Estimated by a model fitted to DFT

Crystal; Symmetry; System; Method; Binding energy Eb ((Nb_Hf–Cu_i)^{•} formed from Nb_Hf^{×} + Cu_i^{•}, energy cost of separating the pair) [eV]
o-hafnium oxide; Pca21, No. 29; (Nb_Hf + Cu_i) complex; ML-estimated HSE06; 0.42